Approximate values from a learned model for known or invented materials (not calculations)

ML-r²SCAN+U predicts that CrNbO5 in P4/n, no. 85 (300 K) has a lattice thermal conductivity κ_pure of isotopically pure material of 5.6 W m-1 K-1.

ML-r2SCAN meta-GGA predicts that Gd6CrO12 in Amm2 (at 300 K) has a lattice thermal conductivity κ_pure of isotopically pure material of 2.49 W m-1 K-1.

ML-r2SCAN meta-GGA predicts that Si19.8Bi8.6Ga7.6O64 glass (remark: a learned potential made the glass) has a static dielectric constant ε_0 of 8.4.

an ML model of a learned potential gives amorphous Sc80La16Sr4 oxide a mass density ρ_m of 4.34 g/cm³.

ML-r²SCAN+U gives CsBa2PuO6 in P21/c, no. 14 an E_f of -2.73 eV per atom.

ML-r2SCAN meta-GGA gives K2Zn3Se4 in Fddd, no. 70 (remark: without LO-TO splitting) a highest Γ-point phonon frequency of 254 1/cm.

ML-r²SCAN+rVV10 predicts that amorphous Te85Se15 (remark: a learned potential made the glass) has a material density of 5.61 g/cm³.

ML-r2SCAN meta-GGA gives the point defect V_{Pd}⁰ in ScPdSb in F-43m, no. 216 (Pd-rich conditions) a formation energy of 1.75 eV.

ML-r2SCAN meta-GGA gives Ru4Ni5Al10 (1 1 0) in P4/m, no. 83 a γ_surf of 2.23 J/m^2.

ML-r2SCAN meta-GGA gives Sr6AgIr4O15 in C2, no. 5 a shear modulus of elasticity of 42.3 GPa.

ML-HSE06 hybrid DFT gives MnZr(AlO3)2 (01-12) in R-3, no. 148 (from the bulk band edges) an ionization potential of 5.93 eV.

ML-r²SCAN+rVV10 gives amorphous Sn61Si19In10Ga10 oxide (remark: a learned potential made the glass) a material density of 5.69 g/cm³.

ML-r2SCAN meta-GGA predicts that Sc5Au3 in I4/mcm, no. 140 has a bulk modulus B of 92 GPa.

ML-HSE06 + SOC predicts that the interface of GaAsSb (Sb content 31.25%) with InP on In0.875Ga0.125P(001) (remark: this method failed a lab check) has a conduction band offset (InP relative to GaAs0.6875Sb0.3125) of -0.06 eV.

ML-r²SCAN+rVV10 gives Cs4As2S5 in Cm, no. 8 an estimated energy band gap of 2.31 eV.

ML-r2SCAN meta-GGA gives Sc5PtAu2 in Pbam, no. 55 an E_f of -0.83 eV per atom.